Throughout this document, values are a machine-learned model's estimates of what the named functional would produce, not calculations or measurements. Some random noise has been added.

The surrogate r2SCAN prediction for the work of separation (relaxed, with the impurity staying on whichever surface gives the lower energy) of rutile-type IrO2(101) coated with Ag(001), with 1.0e15 H atoms per square centimetre at the boundary (remark: not checked against measurements) is 0.8 J/m².
For Ge with an interstitial Ti atom sitting right next to the O-on-Ge substitution, the surrogate HSE06 association energy (energy released on pairing, with all species neutral) is 3.16 eV.
The binding energy (energy released when two neutral defects form a neutral pair) obtained with surrogate HSE06 for bixbyite Sc2O3 containing the N_O substitutional defect and a single Se atom replacing O as nearest neighbours is 0.38 eV.
For Cr at an interstitial site at the buried interface of Cu-covered Si(111) (remark: an idealized interface), the segregation energy (energy change on moving the dopant from inside the semiconductor to its most stable interface site) expected from surrogate r2SCAN is -1.45 eV.
Surrogate r2SCAN | the H interstitial at the interface that SiGe(001) forms with Os (hcp) (remark: an idealized interface) | dopant segregation energy (positive if the dopant prefers the semiconductor interior to every interface site) | -1.5 eV
Modelling the H-on-N substitution directly beside Pd on the B sublattice in BN (P63/mmc) with surrogate HSE06, one finds that the neutral binding energy (referenced to the two isolated neutral defects, positive if pairing is favoured) is about 6.3 eV.
As for the NiAl(110)/Si-ended CoSi(111) (FeSi structure) interface with 0.32 ML of N (remark: this method has passed no lab check, and failed one on pairs that react), the relaxed separation work (lower of the values for leaving the impurity on the film or on the substrate) with surrogate r2SCAN+rVV10 comes out at 2.71 J/m2.
According to surrogate r2SCAN, the segregation energy (dopant energy at the best interface site minus that inside the semiconductor) for the Mg_Si substitutional defect at the buried interface of ZrGe (FeB type)-covered Si(001) (remark: an idealized interface) equals -3.1 eV.
Note on the first-neighbour pair formed by interstitial Hf and interstitial Nb in Si: neutral-state binding energy with surrogate HSE06 is 1.3 eV.
[surrogate HSE06] The pair binding strength (energy by which the neutral pair lies below its separate neutral constituents) for an extra Ru atom between lattice sites as a nearest neighbour of a single Cd atom replacing B in cubic BN is 4.74 eV.
Applied to the In(101)/fluorite-type BaF2(111) stack with 10.6 atoms of F per square nanometre between the layers (remark: this method failed a lab check: a work of adhesion's change between two substrates), surrogate r2SCAN+rVV10 gives the work of separation after relaxation as 0.8 J/m2.
